Learned estimates of DFT results for real and hypothetical materials:

[ML-r²SCAN+rVV10] amorphous Si0.73Ge0.16B0.11O1.945 (remark: a learned potential made the glass): Young's modulus of elasticity = 57 GPa